formula  method  remark  result
Ta3Pt in contact with a-HfSiO4  ML-DFT (r2SCAN)  a learned potential made the glass; this method failed a lab check  metal gate effective work function 4.2 eV
amorphous In83Hf17 oxide  ML-r²SCAN+rVV10  a learned potential made the glass  formation energy E_f -2.2 eV atom⁻¹